Estimated by a model fitted to DFT

tetragonal BaNb4O6(001) on a rock-salt InTe(100) substrate by ML-estimated r2SCAN+rVV10 -> W_sep 1.18 J/m2